Approximate values from a learned model for real and hypothetical materials (not simulated directly).

[ML-r2SCAN+U] WYO3 [P-1, #2]: hole mass = 4.7 m_e